Estimated by a model fitted to DFT

## alpha-Al2O3 in R-3c, As on O's site next to interstitial C
ML-predicted HSE06 results
pair binding energy ((As_{O}-C_{i})⁻¹ from As_{O}⁻¹ + C_{i}⁰, positive = bound): 1.46 eV

## 2H-tungsten disulphide, pair made of a Sn substitutional on W and Ni in an interstitial position
surrogate HSE06 results
pair binding energy (neutral defects, positive = bound): 1.24 eV

## wurtzite zinc(II) oxide in P63mc, pair made of a Si substitutional on Zn and an Y substitutional on Zn
ML-predicted HSE06 results
pair binding energy ((Si_{Zn}-Y_{Zn})⁺³ from Si_{Zn}⁺² + Y_{Zn}⁺¹, positive = bound): -0.87 eV

## InGaZnO4 (IGZO) in P2/m, pair made of a Hf substitutional on In and a Sr substitutional on Zn, alloy in an ordered configuration
ML-HSE06 results
pair binding energy (neutral defects, positive = bound): 0.15 eV

## monoclinic ZrO2 in P21/c, Ba on Zr's site next to Hf on Zr's site
estimated HSE06 results
pair binding energy ((Ba_{Zr}-Hf_{Zr})⁻² from Ba_{Zr}⁻² + Hf_{Zr}⁰, positive = bound): 0.03 eV

## ZB indium(III) phosphide, pair made of an As substitutional on In and Fe in an interstitial position
ML-HSE06 results
pair binding energy ((As_{In}-Fe_{i})⁺¹ from As_{In}⁰ + Fe_{i}⁺¹, positive = bound): 0.64 eV

## C in Fd-3m, In on C's site next to interstitial H
ML-HSE06 results
pair binding energy ((In_{C}-H_{i})⁻² from In_{C}⁻¹ + H_{i}⁻¹, positive = bound): -1.12 eV

## hexagonal boron nitride, pair made of a Hf substitutional on B and an O substitutional on N
estimated HSE06 results
pair binding energy (neutral defects, positive = bound): 3.5 eV

## HfO2 (hafnium dioxide) in Pca21, pair made of a Re substitutional on Hf and Li in an interstitial position
ML-predicted HSE06 results
pair binding energy (Fermi level at the host's own trapped hole's level, positive = bound): -0.13 eV

## zircon-type hafnium orthosilicate, pair made of a Ga substitutional on Hf and a Re substitutional on Hf
surrogate HSE06 results
pair binding energy (EF at the CBM, positive = bound): -2.27 eV

## beta-silicon nitride, pair made of a Sn substitutional on Si and an Y substitutional on Si
surrogate HSE06 results
pair binding energy ((Sn_{Si}-Y_{Si})⁰ from Sn_{Si}⁰ + Y_{Si}⁰, positive = bound): 0.07 eV

## HfZrO4 (HZO) in Pc, pair made of an Al substitutional on Hf and a vacant O site, alloy in an ordered configuration
estimated HSE06 results
pair binding energy ((Al_{Hf}-Va_{O})⁰ from Al_{Hf}⁻¹ + Va_{O}⁺¹, positive = bound): 0.72 eV

## 4H-SiC in P63mc, Ga on Si's site next to La on Si's site
surrogate HSE06 results
pair binding energy ((Ga_{Si}-La_{Si})⁺¹ from Ga_{Si}⁰ + La_{Si}⁺¹, positive = bound): 0.49 eV

## rutile GeO2 in P42/mnm, Te on O's site next to Zr on Ge's site
estimated HSE06 results
pair binding energy (EF at the VBM, positive = bound): 0.8 eV

## 2H-MoS2 in P63/mmc, Al on Mo's site next to C on Mo's site
ML-predicted HSE06 results
pair binding energy (neutral defects, positive = bound): 0.66 eV

## sinoite (disilicon dinitride oxide), pair made of a Sb substitutional on Si and C in an interstitial position
estimated HSE06 results
pair binding energy ((Sb_{Si}-C_{i})⁺¹ from Sb_{Si}⁺¹ + C_{i}⁰, positive = bound): 0.57 eV